1. (100) monoclinic Ge₂As₂Se₇ surface (Pc): ML-DFT (r2SCAN) ionization energy 5.86 eV